As$_{6}$H$_{9}$C$_{3}$N$_{3}$O [P-1], (1 -1 2) facet / ML-DFT (r2SCAN) / ionization energy: 5.04 eV
thallium samarium telluride (TlSmTe$_{2}$) [R-3m], (11-20) facet / ML-r2SCAN+rVV10 (remark: 4f levels left out) / ionization energy: 4.59 eV
MgB$_{2}$S$_{2}$F$_{4}$ [I4/mmm], (1 0 1) facet / ML-DFT (r2SCAN) / ionization energy: 7.05 eV
calcium tungsten oxide (Ca$_{2}$WO$_{5}$) [P-6], (11-20) facet / ML-DFT (r2SCAN) / ionization energy: 5.92 eV
Si$_{5}$As$_{2}$P$_{2}$O$_{4}$ [P-1], (1 1 1) facet / ML-DFT (r2SCAN) / ionization energy: 5.80 eV
strontium barium oxide (Sr$_{5}$BaO$_{6}$) [C2/m], (1 3 1) facet / ML-DFT (r2SCAN) / ionization energy: 3.62 eV
In3Ga5O12 [Ia-3d], (211) surface / ML-DFT (r2SCAN) / ionization energy: 6.52 eV
AlNO4 [Pbcm], (120) surface / ML-r2SCAN+rVV10 / ionization energy: 7.79 eV
C$_{28}$H$_{34}$CdN$_{6}$O$_{10}$ [P-1], (1 -1 2) facet / ML-DFT (r2SCAN) / ionization energy: 5.73 eV
C$_{13}$H$_{10}$FNO [P-1], (0 1 0) facet / ML-r2SCAN+rVV10 / ionization energy: 5.34 eV
potassium lithium iron oxide (K$_{7}$Li$_{7}$Fe$_{10}$O$_{24}$) [C2], (2 0 -1) facet / ML-DFT (r2SCAN) / ionization energy: 3.60 eV
indium molybdenum nitride (InMoN$_{3}$) [Cc], (0 1 0) facet / ML-DFT (r2SCAN) / ionization energy: 5.62 eV